Machine-learning estimates, not calculations

{"formula": "TaN(11-20) [P-62m] on a Sr4As2O(101) substrate", "xc": "ML-r2SCAN+rVV10", "remark": "this method failed a lab check: work of separation", "work of separation W_sep [J/m^2]": 1.1}
{"formula": "F-43m ZnSe(110) on Pm-3m UO3(110)", "xc": "ML-r2SCAN+rVV10", "work of separation W_sep [J/m^2]": 0.8}
{"formula": "TiGa3(112) on a CrSi2(10-10) substrate", "xc": "ML-r2SCAN+rVV10", "remark": "this method failed a lab check: work of separation", "work of separation W_sep [J/m^2]": 3}
{"formula": "P6422 TaSi2(10-11) on P2/c ScTaO4(010)", "xc": "ML-r2SCAN+rVV10", "remark": "this method failed a lab check: work of separation", "work of separation W_sep [J/m^2]": 1.2}